The (10-1) surface of TiTa6Re5 [Cm] was studied in ML-r2SCAN meta-GGA, where its surface energy per unit area equals 3.48 J/m^2.

Cs4SnGe8 [Pmn21] was studied in ML-r2SCAN meta-GGA, where its hole effective mass equals 2.03 m0.